ML-r2SCAN+rVV10 predicts that orthorhombic CoScCsS3 (Cmcm, orthorhombic) (at 300 kelvin) has a lattice thermal conductivity without isotope scattering of 3.15 W/mK.
ML-r2SCAN+rVV10 gives trigonal GeMoSeS3 (P3m1, trigonal) (at 300 kelvin) a lattice thermal conductivity without isotope scattering of 41 W/mK.
ML-r2SCAN gives orthorhombic Nb16MgBa7O48 (Fmm2, orthorhombic) (at 300 kelvin) a lattice thermal conductivity without isotope scattering of 1.92 W/mK.
ML-r2SCAN+rVV10 gives tetragonal TlFr4Br5 (I4, tetragonal) (temperature: 300) an isotopically pure average lattice thermal conductivity at 300 K (r2SCAN, BTE) of 0.34 W/mK.
ML-r2SCAN predicts that trigonal LiSbTeO6 (P-31c, trigonal) (at 300 kelvin) has a lattice thermal conductivity without isotope scattering of 6.9 W/mK.
ML-r2SCAN+rVV10 predicts that MgZnTeSe (R3m) (at 300 K) has a lattice thermal conductivity without isotope scattering of 15.7 W/mK.
ML-r2SCAN gives tetragonal GaMnSi (I4mm, tetragonal) (temperature: 300) an isotopically pure average lattice thermal conductivity at 300 K (r2SCAN, BTE) of 20.9 W/mK.
ML-r2SCAN+rVV10 predicts that tetragonal In2SiTe (I-42d, tetragonal) (temperature: 300) has an isotopically pure average lattice thermal conductivity at 300 K (r2SCAN, BTE) of 6.4 W/mK.
ML-r2SCAN+rVV10 predicts that PrRhS3 (Pnma) (temperature: 300) has an isotopically pure average lattice thermal conductivity at 300 K (r2SCAN, BTE) of 6.2 W/mK.
ML-r2SCAN gives orthorhombic Al4BaTe7 (Pmn2_1, orthorhombic) (temperature: 300) an isotopically pure average lattice thermal conductivity at 300 K (r2SCAN, BTE) of 0.48 W/mK.
ML-r2SCAN gives tetragonal SnF4 (I4_1/a, tetragonal) (at 300 kelvin) a lattice thermal conductivity without isotope scattering of 3.4 W/mK.
ML-r2SCAN+rVV10 gives CuSr3P2Te2 (P-4m2) an isotopically pure average lattice thermal conductivity at 300 K (r2SCAN, BTE) of 2.04 W/mK.
ML-r2SCAN predicts that triclinic SnInCaO6 (P1, triclinic) (at 300 kelvin) has a lattice thermal conductivity without isotope scattering of 4.3 W/mK.
ML-r2SCAN gives monoclinic MgCs2O2 (P2_1/c, monoclinic) (at 300 kelvin) a lattice thermal conductivity without isotope scattering of 0.89 W/mK.
ML-r2SCAN gives trigonal GaPO4 (P3_121, trigonal) an isotopically pure average lattice thermal conductivity at 300 K (r2SCAN, BTE) of 2.97 W/mK.
ML-r2SCAN+rVV10 predicts that Al2BiSb (I-42d) has an isotopically pure average lattice thermal conductivity at 300 K (r2SCAN, BTE) of 20.3 W/mK.
ML-r2SCAN+rVV10 gives triclinic ZnBa2S3 (P-1, triclinic) (at 300 kelvin) a lattice thermal conductivity without isotope scattering of 1.49 W/mK.
ML-r2SCAN+U predicts that trigonal TiNi7O16 (P-3m1, trigonal) (at 300 kelvin) has a lattice thermal conductivity without isotope scattering of 67 W/mK.
ML-r2SCAN gives monoclinic InLiSe2O8 (C2/c, monoclinic) (at 300 kelvin) a lattice thermal conductivity without isotope scattering of 1.66 W/mK.
ML-r2SCAN gives orthorhombic Ba3O2Te (Cmcm, orthorhombic) (at 300 kelvin) a lattice thermal conductivity without isotope scattering of 1.71 W/mK.
ML-r2SCAN+rVV10 predicts that monoclinic CdSiAsP (Cc, monoclinic) has an isotopically pure average lattice thermal conductivity at 300 K (r2SCAN, BTE) of 10.0 W/mK.
ML-r2SCAN+rVV10 gives Sr7Cd7GeBr2F28 (P21) an isotopically pure average lattice thermal conductivity at 300 K (r2SCAN, BTE) of 0.97 W/mK.
ML-r2SCAN gives Sm2Ga2B3P5 (Cm) (at 300 K) a lattice thermal conductivity without isotope scattering of 7.0 W/mK.
ML-r2SCAN+rVV10 gives hexagonal Al2Te3 (P6_422, hexagonal) (temperature: 300) an isotopically pure average lattice thermal conductivity at 300 K (r2SCAN, BTE) of 2.25 W/mK.